Approximate values from a learned model for known or invented materials

- amorphous Hf29.1Ca6.4O64.5: ML-r2SCAN+rVV10 (remark: a learned potential made the glass) Young's modulus 132 GPa
- amorphous Si27.7K4.9Sr4.9O62.6: ML-r2SCAN+rVV10 (remark: a learned potential made the glass) Young's modulus 52.2 GPa
- amorphous Ga23Ti14.1O62.8: ML-r2SCAN+rVV10 (remark: a learned potential made the glass) Young's modulus 112 GPa
- amorphous Sb5Nb89Se6: ML-r2SCAN+rVV10 (remark: a learned potential made the glass) Young's modulus 111 GPa
- amorphous CaAl (atomic ratio Ca:Al = 57:43, 2.821 g/cm3): ML-r2SCAN+rVV10 (remark: a learned potential made the glass) Young's modulus 56 GPa
- melt-quenched amorphous Si₀.₈₈Nb₀.₀₆La₀.₀₆Ox: ML-r2SCAN+rVV10 (remark: a learned potential made the glass) Young's modulus 62 GPa
- amorphous Fe62Si25P13 oxide: ML-r2SCAN+rVV10 (remark: a learned potential made the glass) Young's modulus 70 GPa
- amorphous SnSbSe (atomic ratio Sn:Sb:Se = 5:26:69): ML-r2SCAN+rVV10 (remark: a learned potential made the glass) Young's modulus 19.4 GPa